* Al2Mg2CaN4 (Cm): ML-DFT-r2SCAN high-frequency relative permittivity 4.7